Estimated by a model fitted to DFT

At the ML-predicted HSE06 level, the Cr_Si-Te_Si complex in 4H-SiC shows a binding energy with the Fermi level at the valence band's top of -0.25 eV.

According to ML-predicted HSE06, substitutional Fe on the Al sublattice paired with a missing N atom in w-AlN has a complex binding energy, Fe_Al(0) + v_N(+3) → Fe_Al–v_N(+3) of 0.33 eV.

According to ML-HSE06, a complex of arsenic in place of one hafnium atom and a La_Hf substitution in HfO2 in Pca21 has a binding energy of the pair in charge state -2 of 0.17 eV.

According to surrogate HSE06, the first-neighbour pair formed by the Mn_i defect and Ge on the Si sublattice in silicon has a binding energy (positive if they attract) (between neutral defects) of 0.02 eV.